Surrogate-model predictions for possibly hypothetical materials:

Compound; Space group; Theory; Refractive index n (λ = 589 nm)
C2H4O6P2Ti2; P21/c; ML-r2SCAN+rVV10 shifted to the HSE06 gap; 1.98
Cs4SnCSe2NCl3; P-1; ML-r2SCAN shifted to the HSE06 gap + spin-orbit coupling; 1.98